| crystal | theory | remark | hole barrier from the first layer into the second [eV] |
|---|---|---|---|
| InGaAs (In fraction 0.9375)/InGaSb (In fraction 0.25), strained to In$_{0.8125}$Ga$_{0.1875}$P (001) | ML-HSE06 + spin-orbit coupling | this method failed a lab check | -0.8 |
| In$_{0.0625}$Al$_{0.625}$Ga$_{0.3125}$N/AlGaN (Al fraction 0.0625), strained to GaN (0001) | ML-HSE06 + spin-orbit coupling | this method failed a lab check | -0.3 |
| ZnMgS (Zn fraction 0.9375)/Si, strained to Si$_{0.75}$Ge$_{0.25}$ (001) | ML-HSE06 + spin-orbit coupling | this method failed a lab check | -1.3 |
| ZnCdS (Zn fraction 0.3125)/Al$_{0.125}$Ga$_{0.875}$As$_{0.5}$P$_{0.5}$, strained to GaAs$_{0.4375}$P$_{0.5625}$ (001) | ML-HSE06 + spin-orbit coupling | this method failed a lab check | -1.1 |
| Zn0.8125Mg0.1875Te/GaP on InAs(001) | ML-HSE06 + spin-orbit coupling | this method failed a lab check | -0.3 |
| Al0.6875Ga0.3125P/InAs0.25P0.75 on ZnS(110) | ML-HSE06 + spin-orbit coupling | this method failed a lab check | -1.0 |
| HgCdTe (Hg fraction 0.6875)/InSb, strained to CdTe (001) | ML-HSE06 + spin-orbit coupling | this method failed a lab check | -0.3 |
| AlAsSb (Sb fraction 0.125)/GaAs, strained to In$_{0.5625}$Ga$_{0.4375}$P (001) | ML-HSE06 + spin-orbit coupling | this method failed a lab check | -0.3 |
| AlGaSb (Al fraction 0.875)/InGaSb (In fraction 0.125), strained to InAs (001) | ML-HSE06 + spin-orbit coupling | this method failed a lab check | -0.4 |
| AlAsP (P fraction 0.25)/InGaP (In fraction 0.1875), strained to GaAs (110) | ML-HSE06 + spin-orbit coupling | this method failed a lab check | -0.3 |
| Al$_{0.25}$Ga$_{0.75}$As$_{0.5}$P$_{0.5}$/Ge, strained to Si (001) | ML-HSE06 + spin-orbit coupling | this method failed a lab check | -1.0 |
| AlAs0.9375Sb0.0625/GaAs0.9375P0.0625 on InP(001) | ML-HSE06 + spin-orbit coupling | this method failed a lab check | -0.5 |
| InAlP (In fraction 0.875)/MgSe, strained to InP (001) | ML-HSE06 + spin-orbit coupling | this method failed a lab check | 1.3 |
| In$_{0.625}$Ga$_{0.375}$As$_{0.125}$P$_{0.875}$/In$_{0.3125}$Ga$_{0.6875}$As$_{0.9375}$P$_{0.0625}$, strained to In$_{0.375}$Ga$_{0.625}$As (001) | ML-HSE06 + spin-orbit coupling | this method failed a lab check | -0.3 |
| GaAsSb (Sb fraction 0.4375)/InP, strained to GaAs (001) | ML-HSE06 + spin-orbit coupling | this method failed a lab check | 0.9 |
| Zn0.5625Cd0.4375S/In0.1875Ga0.8125As0.75Sb0.25 on AlAs0.5625P0.4375(001) | ML-HSE06 + spin-orbit coupling | this method failed a lab check | -2.0 |